Values estimated by a neural network for known or invented materials

[ML-DFT-r2SCAN] La2Mg3Co2Zr (space group Cm): estimated energy band gap = 0.00 eV
[ML-r²SCAN+U] Fe5Ta(PO4)6 (space group P1): formation enthalpy = -2.33 eV/atom
[ML-r²SCAN+rVV10] HfGeO4(112) (scheelite type) with a Pt3Sn(111) overlayer (remark: this method failed a lab check): work of interfacial separation per unit area = 1.62 J m⁻²
[ML-DFT-r2SCAN] Dy4CuGa12 (space group Im-3m), neutral missing Cu atom, copper-rich environment: E_form = 0.92 eV